Values estimated by a neural network for known or invented materials:

Within ML-HSE06, (O2)CuN5 in P1 is found to have a predicted bandgap energy of 2.17 eV.

Mg2Mn2Mo3WN8 in P-1 was studied in ML-HSE06, where its predicted bandgap energy equals 0.87 eV.

Within ML-HSE06, CaAg2WS4 in P-421m is found to have a predicted bandgap energy of 1.14 eV.

Within ML-HSE06, Sr3ZnBr8 in R-3m is found to have a predicted bandgap energy of 4.25 eV.

Within ML-HSE06, Rb2Cs4Co2O5 in P42/mnm is found to have a predicted bandgap energy of 2.92 eV.

Within ML-HSE06, Ag8Al7RhO16 in R-3m is found to have a predicted bandgap energy of 2.63 eV.

CdSiO3 in R-3 was studied in ML-DD-RSH-CAM with spin-orbit coupling, where its predicted bandgap energy equals 5.88 eV.

Na5Nb5Ge2B3Se15 in P-1 was studied in ML-HSE06, where its predicted bandgap energy equals 0.50 eV.

Within ML-HSE06, Cs2CuTa(SH)S4 in Pmm2 is found to have a predicted bandgap energy of 1.53 eV.

Within ML-HSE06, AuAlTeS in I212121 is found to have a predicted bandgap energy of 1.47 eV.

Within ML-HSE06, CsBiZn2Cl8 in R-3 is found to have a predicted bandgap energy of 4.58 eV.

Within ML-GW (G0W0@r²SCAN), Ag2BeSiS4 in I-4 is found to have a predicted bandgap energy of 3.63 eV.

Ge2N2Te in P63/mmc was studied in ML-HSE06, where its predicted bandgap energy equals 0.00 eV.

As2Te3O11 in P-1 was studied in ML-HSE06, where its predicted bandgap energy equals 4.67 eV.

Within ML-HSE06, Sc2MnSnSe5 in Cmc21 is found to have a predicted bandgap energy of 1.13 eV.

La3YScTaO10 in P-1 was studied in ML-HSE06, where its predicted bandgap energy equals 5.48 eV.